a MnPd₈(1 1 0) slab (I4/mmm) was studied in ML-r²SCAN+rVV10, where its work function φ equals 5.0 eV.
LaScAlN₃ (Cc) was studied in ML-r2SCAN meta-GGA (remark: without LO-TO splitting), where its highest phonon wavenumber at q = 0 (without LO–TO splitting) equals 742 cm-1.